Output of a DFT surrogate for materials that may not exist

When Cu4Te3S (space group R3m) is calculated with ML-r²SCAN+rVV10, the ratio of bulk to shear moduli (K/G) is 5.41.
When MnScTeO6 (space group P-31c) is calculated with ML-r2SCAN meta-GGA, the Curie-Weiss temperature θ_CW is 100 K.
We ran ML-r2SCAN meta-GGA on ScZn (space group P4/mmm) and found that its v_t is 3.16 km s⁻¹.
When N on O's site in BaZn(CO3)Cl2 (space group P63/m) is calculated with ML-DD-RSH-CAM (remark: further charges may be stable), the E_CBM - E(−/0) is 4.49 eV.
We ran ML-r²SCAN+rVV10 with HSE06 band edges on α-GaF3 (01-12) with an α-Al (110) overlayer (remark: this method failed a lab check) and found that its p-type Schottky barrier is 6.78 eV.
We ran ML-r2SCAN meta-GGA on La2Rh4ZnC3 (space group P-4m2) and found that its interband imaginary permittivity ε″ at 3 eV is 12.6.
When Ca2MgAsP (space group Cmc21) is calculated with ML-r²SCAN+rVV10 and r²SCAN, the electron polaron binding energy is 32 meV.
When KCuSe (space group P4/nmm) is calculated with ML-r2SCAN meta-GGA, the zone-center wavenumber ν_LO of the highest longitudinal mode is 193 cm^-1.